Estimates for ideal, clean interfaces

## LaB6(111)/ZrH2(101)
ML-estimated r2SCAN+rVV10 results
work of separation (WoS): 1.77 J/m^2

## Ba2SnO4(001)/VFeSb(100)
ML-estimated r2SCAN+rVV10 results
work of separation (WoS): 1.49 J/m^2

## δ-NbN(100)/Bi(01-12)
ML-estimated r2SCAN+rVV10 results
work of separation (WoS): 0.98 J/m^2

## NbP(101)/AuSn4(001)
ML-estimated r2SCAN+rVV10 results
work of separation (WoS): 1.86 J/m^2

## YNi2(110)/FeP2(010)
ML-estimated r2SCAN+rVV10 results
remark: this method failed a lab check: work of separation
work of separation (WoS): 3.46 J/m^2

## P21/m TaSe3(001) on I4/m Nb5Se4(100)
ML-estimated r2SCAN+rVV10 results
work of separation (WoS): 1.04 J/m^2

## TiB(101)/AcCl3(10-10)
ML-estimated r2SCAN+rVV10 results
remark: this method failed a lab check: work of separation
work of separation (WoS): 1.03 J/m^2

## interface between Co(0001) and MoSi-ended Mo3Si(001)
ML-estimated r2SCAN+rVV10 results
remark: this method has passed no lab check, and failed one on pairs that react
interfacial cleavage energy: 4.48 J/m^2

## tetragonal MoO2(101)/Pd4Se(110)
ML-estimated r2SCAN+rVV10 results
work of separation (WoS): 2.16 J/m^2

## LaRh2(111)/VTc(111)
ML-estimated r2SCAN+rVV10 results
work of separation (WoS): 3.6 J/m^2

## tetragonal GeO2(100)/CsF(100)
ML-estimated r2SCAN+rVV10 results
work of separation (WoS): 0.34 J/m^2

## TaS2(0001)/Cr(111)
ML-estimated r2SCAN+rVV10 results
work of separation (WoS): 2.6 J/m^2

## Hf(0001)/Rh(111)
ML-estimated r2SCAN+rVV10 results
work of separation (WoS): 5.81 J/m^2

## WC(10-11)/CoSn2(100)
ML-estimated r2SCAN+rVV10 results
work of separation (WoS): 2.55 J/m^2

## Pb(111) on TaB(101) (CrB structure)
ML-estimated r2SCAN+rVV10 results
remark: this method has passed no lab check, and failed one on pairs that react
interfacial cleavage energy: 1.96 J/m^2

## I4/mcm Ta2Ni(110) on I-42d AgInS2(110)
ML-estimated r2SCAN+rVV10 results
remark: this method failed a lab check: work of separation
work of separation (WoS): 3.03 J/m^2